crystalline Ni$_3$W deposited on amorphous HfO$_2$
functional: ML-DFT-r2SCAN
remark: a learned potential made the glass; this method failed a lab check
effective work function: 4.30 eV

Bi$_3$Sn deposited on amorphous HfO$_2$
functional: ML-DFT-r2SCAN
remark: a learned potential made the glass; this method failed a lab check
effective work function: 4.37 eV

Si$_3$Sr deposited on amorphous HfO$_2$
functional: ML-DFT-r2SCAN
remark: a learned potential made the glass; this method failed a lab check
effective work function: 3.31 eV

Mo$_3$Ru deposited on amorphous SiO$_2$
functional: ML-DFT-r2SCAN
remark: a learned potential made the glass; this method failed a lab check
effective work function: 4.10 eV

Ir$_3$Ni deposited on amorphous Al$_2$O$_3$, with 4.5 interfacial O atoms per nm²
functional: ML-DFT-r2SCAN
remark: a learned potential made the glass; this method failed a lab check
effective work function: 5.75 eV

largely disordered Pt3Y on amorphous HfO2 with 2 O/nm² between them
functional: ML-DFT-r2SCAN
remark: a learned potential made the glass; this method failed a lab check
effective work function: 4.71 eV

crystalline MoZrN2 on amorphous Al2O3 with 2 O/nm² between them
functional: ML-DFT-r2SCAN
remark: a learned potential made the glass; this method failed a lab check
effective work function: 4.40 eV

Sn$_3$Ti deposited on amorphous SiO$_2$
functional: ML-DFT-r2SCAN
remark: a learned potential made the glass; this method failed a lab check
effective work function: 4.18 eV

In$_3$Al deposited on amorphous HfO$_2$, with 4.5 interfacial O atoms per nm²
functional: ML-DFT-r2SCAN
remark: a learned potential made the glass; this method failed a lab check
effective work function: 4.17 eV

largely disordered CdRh deposited on amorphous ZrO$_2$, with 2 interfacial O atoms per nm²
functional: ML-DFT-r2SCAN
remark: a learned potential made the glass; this method failed a lab check
effective work function: 4.85 eV

crystalline V$_3$Zr deposited on amorphous Al$_2$O$_3$
functional: ML-DFT-r2SCAN
remark: a learned potential made the glass; this method failed a lab check
effective work function: 3.57 eV

BiSi3 on amorphous ZrO2
functional: ML-DFT-r2SCAN
remark: a learned potential made the glass; this method failed a lab check
effective work function: 4.02 eV